Estimates for ideal, clean interfaces

## layered perovskite Ca3Ti2O7(110)/orthorhombic AlInN2(010) [wurtzite (10-10)]
ML-estimated r2SCAN+rVV10 results
work of separation (WoS): 1.4 J m⁻²